B4H5NaO2 in C2/c | ML-r²SCAN+rVV10 | B/G 1.98
Zr₃NbTe₈ in #166 | ML-r²SCAN+rVV10 | crystallographic density D_x 6.18 g/cm3
Cr₂IrPd in #25 | ML-DFT (r2SCAN) | bulk resistivity times mean free path along the axis where the product is largest 23.1 ×10⁻¹⁶ Ω m²
NiCu₃Ge₃ in #164 | ML-DFT (r2SCAN) | cohesive energy of the solid 3.97 eV atom⁻¹